Properties predicted by machine learning.

ML-HSE06 + spin-orbit coupling run on Ge/ZnMgSe (Zn content 87.5%) heterostructure, (001) orientation, at the in-plane lattice constant of InP (remark: this method failed a lab check) finished: CBO (Zn0.875Mg0.125Se relative to Ge) = 0.40 eV
ML-r2SCAN+rVV10 run on Ge7Se4O8F4 in Pnma finished: hole eff. mass = 2.47 m0
ML-r2SCAN+rVV10 run on Si-terminated CoSi(111) (FeSi type) with an Au(001) overlayer (remark: this method failed a lab check) finished: work of separation W_sep = 2.67 J m-2
ML-r2SCAN+U run on Hf3ZnCu2O9 in R-3 finished: formation enthalpy = -2.67 eV/atom
ML-r2SCAN+rVV10 run on Pnma Sn2S3(001) on Cm InGa3N4(010) [wurtzite (11-20)] (remark: this method failed a lab check) finished: work of separation W_sep = 0.66 J m-2
ML-HSE06 + spin-orbit coupling run on Al0.4375Ga0.5625As0.4375P0.5625/AlAsP (P content 12.5%) heterostructure, (001) orientation, at the in-plane lattice constant of GaAs (remark: this method failed a lab check) finished: CBO (AlAs0.875P0.125 relative to Al0.4375Ga0.5625As0.4375P0.5625) = -0.07 eV
ML-r2SCAN run on hexagonal Hf3CuGa3Ge2 in P-62m finished: plasma frequency = 2.65 eV
ML-r2SCAN+rVV10 run on trigonal Hg4S3Sn in P3121, (01-12) face finished: surface energy = 0.35 J m-2
ML-r2SCAN+D4 run on orthorhombic BAcO2Br2 in Pmma finished: bulk modulus B = 33.7 GPa
ML-DD-RSH-CAM run on GaSbSe in Pbam, Ga on Se's site (remark: further charges may be stable) finished: (0/-1) level relative to the valence band maximum = 0.94 eV
ML-r2SCAN+D3 run on Ge–As–Se–S glass (14 at.% Ge, 64 at.% As, 11 at.% Se and 11 at.% S) (remark: a learned potential made the glass) finished: formation energy = 0.01 eV/atom
ML-r2SCAN run on orthorhombic MnFe4Ge3 in Amm2, (100) face finished: surface energy = 1.22 J m-2
an ML model of the study of a defect (r2SCAN, against HSE06's band edges, with one trapped carrier's self-interaction removed) run on BaSnAsP in I212121, Sn on Ba's site (remark: further charges may be stable) finished: formation energy of the defect with the Fermi level at mid-gap, under growth conditions that favour it = 0.91 eV
ML-r2SCAN+rVV10 with HSE06 band edges run on HfS2 in R-3m, N on S's site (remark: further charges may be stable) finished: (0/-1) level relative to the valence band maximum = 0.03 eV
ML-HSE06 run on tetragonal Ca4Ti3IrO12 in P4/m finished: ε∞ = 5.59
ML-r2SCAN on a learned potential's paths run on tetragonal BaAgSb in I41md, barium diffusing interstitially, ion charge: 3, path: the easiest finished: diffusion barrier = 0.48 eV